Formula & Space group & Case & Method & Remark & Result \\
\hline
RbSn3As3 & Pnma & (001) surface & ML-r²SCAN+rVV10 & - & ionization energy 3.0 eV \\
P-3m1 Tm$_2$O$_2$S(0001)/Fm-3m NiSi$_2$(111) stack & - & - & ML-r²SCAN+rVV10 & this method failed a lab check & separation work 1.2 J m-2 \\
CaB2C2 & I4/mcm & V on Ca's site, in the growth that favours it most & ML-r²SCAN with HSE06 band edges & further charges may be stable & formation energy (E$_F$ = E$_g$/2) 3.1 eV \\
glassy Zr$_{25.3}$Ti$_8$O$_{66.7}$ & - & - & ML-r2SCAN meta-GGA & a learned potential made the glass & static dielectric constant ε$_0$ 25 \\
glassy BTe (atomic ratio B:Te = 24:76) & - & - & ML-r2SCAN meta-GGA & a learned potential made the glass & static dielectric constant ε$_0$ 21 \\
Re$_3$Ge (211) surface & Pm-3n & - & ML-r²SCAN+rVV10 & - & γ$_{surf}$ 2.3 J m-2 \\
amorphous Si66Y34 oxynitride with 24% N & - & - & ML-HSE06 hybrid DFT & a learned potential made the glass & predicted bandgap energy with band tails included 4.7 eV \\
Mo$_2$SiO$_7$ & P2$_1$/m & - & ML-r²SCAN+rVV10 & - & predicted energy band gap 0.0 eV \\
ZrSnO$_3$ & R3m & - & ML-GW (G0W0 from r²SCAN) & - & predicted energy band gap 4.3 eV \\
NaTaO$_3$/LaAl$_{0.75}$Y$_{0.25}$O$_3$, pseudomorphic on PbGeO$_3$(001) & - & - & an ML model of a dielectric-dependent hybrid + spin-orbit coupling & this method failed a lab check & conduction band offset E$_c$(LaAl$_{0.75}$Y$_{0.25}$O$_3$) − E$_c$(NaTaO$_3$) 2.1 eV \\
Au$_3$Ge$_5$P$_6$ & I-43m & Ge vacancy (VGe) & ML-HSE06 hybrid DFT & further charges may be stable & (1+/0) CTL above the VBM 0.1 eV \\
Ag(BiH$_3$)Br & P-1 & - & ML-r²SCAN and r²SCAN+rVV10 & - & ion-clamped dielectric constant 5.5 \\